# ML estimates for possibly hypothetical materials

| Crystal | Symmetry | Case | Method | Result |
|---|---|---|---|---|
| CuAu2PS4 | P1 | temperature: 300 | ML-r²SCAN+rVV10 | mean lattice thermal conductivity with one isotope of each element at 300 K by the Boltzmann equation in r2SCAN 0.8 W/(m K) |
| Ca₂Ra₆SeS₇ | #65 | absolute temperature 300 K | ML-r²SCAN+rVV10 | isotopically pure lattice thermal conductivity 2.3 W/(m K) |
| Sr₂BaAs₂ | #72 | - | ML-r²SCAN+rVV10 | mean lattice thermal conductivity with one isotope of each element at 300 K by the Boltzmann equation in r2SCAN 1.1 W/(m K) |
| ZnNdPO | #166 | absolute temperature 300 K | ML-DFT-r2SCAN | isotopically pure lattice thermal conductivity 10 W/(m K) |